Surrogate-model predictions

TaB₂(0001)/YbIn(100) interface; ML-predicted r2SCAN+rVV10; separation work 3.5 J m-2
C2 Ni5Ge3(100) on P21/c TaON(11-1); ML-predicted r2SCAN+rVV10 (remark: this method failed a lab check: work of separation); separation work 1.82 J m-2
Fm-3m Co(110) on Pm-3m YMg(110); ML-predicted r2SCAN+rVV10; separation work 3.04 J m-2
Fe(111)/Ti₂C(111) interface; ML-predicted r2SCAN+rVV10; separation work 4.38 J m-2
Rb₂TeCl₆(110)/Cs₂PbCl₆(110) interface; ML-predicted r2SCAN+rVV10; separation work 0.31 J m-2
hexagonal MoS₂(0001)/4H SiC(0001)B interface; ML-predicted r2SCAN+rVV10; separation work 0.71 J m-2
Sc₂Te₃(001)/ZnSnAs₂(110) interface; ML-predicted r2SCAN+rVV10; separation work 0.99 J m-2
Pnma SrZrO3(010) on Fd-3m CoAl2O4(100); ML-predicted r2SCAN+rVV10; separation work 2.34 J m-2
LiO(101̄2)/AuI(001) interface; ML-predicted r2SCAN+rVV10; separation work 0.39 J m-2
PdHg(101)/Dy₂O₂Te(102) interface; ML-predicted r2SCAN+rVV10 (remark: this method failed a lab check: work of separation); separation work 0.75 J m-2
Hf₂Si(101)/CrSi₂(101̄0) interface; ML-predicted r2SCAN+rVV10 (remark: this method failed a lab check: work of separation); separation work 4.52 J m-2
MgCu₂(111)/Y₅Ge₃(0001) interface; ML-predicted r2SCAN+rVV10; separation work 2.74 J m-2
Fm-3m MgO(100) on Pnma LaLuO3(100); ML-predicted r2SCAN+rVV10; separation work 0.86 J m-2
TiAl(110)/Sr₂Nb₅O₉(001) interface; ML-predicted r2SCAN+rVV10; separation work 2.47 J m-2
Im-3m Ta(110) on I4/mmm MoSi2(110); ML-predicted r2SCAN+rVV10; separation work 4.94 J m-2
Sr(111) coating on YAlO₃(100); ML-predicted r2SCAN+rVV10 (remark: this method failed a lab check: a work of adhesion's change between two substrates); ideal work of separation (W_sep) 1.06 J m-2
IrO₂(100)/In(001) interface; ML-predicted r2SCAN+rVV10; separation work 2.4 J m-2
Pd(111)/Co₂AlSi₂(112̄0) interface; ML-predicted r2SCAN+rVV10; separation work 4.07 J m-2
CuBSe₂(101)/BaSiF₆(112̄0) interface; ML-predicted r2SCAN+rVV10; separation work 0.32 J m-2
MgTi₂O₅(110)/HfO₂(010) [Pbca] interface; ML-predicted r2SCAN+rVV10; separation work 1.99 J m-2
MoSi₂(110)/CaO₂H₂(0001) interface; ML-predicted r2SCAN+rVV10 (remark: this method failed a lab check: work of separation); separation work 0.51 J m-2
Nb₃Se₄(101̄0)/rhombohedral GeTe(112̄0) interface; ML-predicted r2SCAN+rVV10 (remark: this method failed a lab check: work of separation); separation work 1.02 J m-2
Pm-3m ThTe(110) on Immm CsO(011); ML-predicted r2SCAN+rVV10 (remark: this method failed a lab check: work of separation); separation work 0.29 J m-2
Ti(0001)/V₂C(110) interface; ML-predicted r2SCAN+rVV10; separation work 4.82 J m-2
SrZn₂As₂(0001)/tetragonal HfO₂(101) interface; ML-predicted r2SCAN+rVV10; separation work 0.79 J m-2
PbClF(001)/LiCoO₂(101̄4) interface; ML-predicted r2SCAN+rVV10; separation work 0.48 J m-2
Hf₃Ge(100)/Ti₂AlN(0001) interface; ML-predicted r2SCAN+rVV10; separation work 3.81 J m-2
Sb₂Se₃(101)/SrTiO₃(110) interface; ML-predicted r2SCAN+rVV10; separation work 0.51 J m-2
MgB₂(101̄0)/Ti₈C₅(0001) interface; ML-predicted r2SCAN+rVV10; separation work 5.47 J m-2
RbTbSe₂(0001)/hexagonal MoS₂(0001) interface; ML-predicted r2SCAN+rVV10; separation work 0.29 J m-2
TiB₂(0001)/hexagonal BN(0001) interface; ML-predicted r2SCAN+rVV10 (remark: this method failed a lab check: work of separation); separation work 1.2 J m-2
Pb(001) on PtSi(011) (MnP structure); ML-predicted r2SCAN+rVV10 (remark: this method has passed no lab check, and failed one on pairs that react); ideal work of separation (W_sep) 1.35 J m-2